Cu2GaAlS4 (I-4) was studied in ML-r2SCAN, where its mean κ_lat at 300 K with no phonon–isotope scattering (r2SCAN phonon BTE) equals 8.3 W/m·K.
BaAg2Pa2S7 (I4/mmm) (at 300 K) was studied in ML-r²SCAN+rVV10, where its κL (isotopically pure) equals 1.05 W/m·K.
Within ML-r²SCAN+rVV10, KLiNpF6 (P-31c) (at 300 K) is found to have a κL (isotopically pure) of 1.60 W/m·K.
ZnCoO(PO4) (P-1) (at 300 K) was studied in ML-r²SCAN+U, where its κL (isotopically pure) equals 3.8 W/m·K.
Within ML-r²SCAN+rVV10, OsSiAsP (Pnma) is found to have a mean κ_lat at 300 K with no phonon–isotope scattering (r2SCAN phonon BTE) of 30.5 W/m·K.
CaLaFeTiO6 (Pc) (at 300 K) was studied in ML-r²SCAN+U, where its κL (isotopically pure) equals 3.4 W/m·K.
AgZn2GaS4 (I-42m) (at 300 K) was studied in ML-r²SCAN+rVV10, where its κL (isotopically pure) equals 4.6 W/m·K.
KIn5S8 (C2/m) (at 300 K) was studied in ML-r²SCAN+rVV10, where its κL (isotopically pure) equals 0.74 W/m·K.
ScP5O14 (C2/c) (at 300 K) was studied in ML-r2SCAN, where its κL (isotopically pure) equals 1.74 W/m·K.
Within ML-r²SCAN+rVV10, Cs3Ni2Se4S (Imm2) is found to have a mean κ_lat at 300 K with no phonon–isotope scattering (r2SCAN phonon BTE) of 0.63 W/m·K.
RbTh2Sb3 (P-3m1) (temperature: 300) was studied in ML-r²SCAN+rVV10, where its mean κ_lat at 300 K with no phonon–isotope scattering (r2SCAN phonon BTE) equals 2.81 W/m·K.
Sr3Hf2O7 (Ccce) (at 300 K) was studied in ML-r²SCAN+rVV10, where its κL (isotopically pure) equals 2.68 W/m·K.